Properties predicted by machine learning (not calculations)

[ML-r2SCAN+rVV10] PbCu2S2(210) surface (Pnma): ionization potential = 4.44 eV